hexagonal Ti13O27 [P6_3mc] / ML-HSE06 / predicted band gap E_g: 2.40 eV
amorphous As21Zn39Te40 / ML-r2SCAN+rVV10 (remark: a learned potential made the glass) / tensile modulus: 35.2 GPa
CrNi deposited on Al2O3 / ML-r2SCAN (remark: a learned potential made the glass; this method failed a lab check) / EWF: 4.35 eV
1L-arsenene/Ru(10-11) interface / ML-r2SCAN+rVV10 / unrelaxed separation energy per unit area: 2.89 J/m^2
tetragonal SrZn3P(201) slab [P4/nmm] / ML-r2SCAN / E_surf: 0.71 J/m^2
amorphous Ta–Al–O (18.8 at.% Ta, 13.6 at.% Al and 67.5 at.% O) / ML-r2SCAN+rVV10 (remark: a learned potential made the glass) / ΔE_f: -3.09 eV per atom
monoclinic BiScS3 [P2_1/m], substitutional zirconium on the scandium site, at the allowed chemical potentials that minimize its formation energy / ML-r2SCAN+rVV10 with HSE06 band edges (remark: further charges may be stable) / formation energy with the Fermi level at midgap: -0.10 eV
a-SiO2/a-HfO2 (oxide layer: 75% Na + 25% Be) / ML-r2SCAN (remark: a learned potential made the glass; this method failed a lab check; the HfO2 is largely crystalline) / threshold-voltage change (ΔV_TH): -1.317 V